Calculated results with some random noise added

1. monoclinic HfO2, defect pair of substitutional Zr on the Hf site and H at an interstitial site: approximate HSE06 transition level above valence band (+1/-1) 3.78 eV